Sr₂BiTaO₆(11-20) surface in R-3, rhombohedral by ML-r2SCAN => ionization energy 5.66 eV
Cs₃CoF₅(211) surface in I4/mcm, tetragonal by ML-r2SCAN+U => surface energy 0.26 J/m²
Cr₃Si contact to CdS (10-10) by ML-r2SCAN => interface energy 1.77 J/m²
La₅Ag₂Sb in I4/mcm, tetragonal by ML-r2SCAN => shear modulus 14.3 GPa
KGdSeS in R3m, rhombohedral, F(S) center by ML-DD-RSH-CAM (remark: further charges may be stable) => transition level above valence band (+1/0) 3.34 eV
rock-salt LiF (100)/1T-PtTe₂ (0001) stack by ML-r2SCAN+rVV10 (remark: this method failed a lab check) => work of separation 0.29 J/m²
amorphous Ta-La-O (cation ratio Ta:La = 64:36) by ML-r2SCAN+rVV10 (remark: a learned potential made the glass) => formation energy -3.33 eV/atom
cubic CuI (110)/rhombohedral InSe (0001) stack by ML-r2SCAN+rVV10 (remark: this method failed a lab check) => work of separation 0.14 J/m²
CsKLi₂Sc₂Tl₂F₁₂ in P2₁/m, monoclinic by ML-r2SCAN (remark: without LO-TO splitting) => highest zone-center phonon 577 cm⁻¹
In₀.₅Ga₀.₅As₀.₉₃₇₅Sb₀.₀₆₂₅/InP interface on a (001) In₀.₇₅Al₀.₂₅As substrate by ML-HSE06 + spin-orbit coupling (remark: this method failed a lab check) => electron barrier from the first layer into the second 0.36 eV
In₀.₅Al₀.₁₂₅Ga₀.₃₇₅As/CdS interface on a (110) MgS₀.₅Te₀.₅ substrate by ML-HSE06 + spin-orbit coupling (remark: this method failed a lab check) => electron barrier from the first layer into the second 0.10 eV
cubic GaP (110)/cubic YZn (100) stack by ML-r2SCAN+rVV10 (remark: this method failed a lab check) => work of separation 2.41 J/m²